Estimated by a model fitted to DFT

When Pd2Si(10-10) (P-62m) covered by Pd2Ge(10-10) (P-62m) is calculated with estimated r2SCAN+rVV10, the work of separation is 4.05 J/m².